At the ML-r2SCAN+rVV10 level, NiAl(110)/SnO(001) (litharge structure) (remark: this method failed a lab check) shows a work of separation of 1.02 J/m².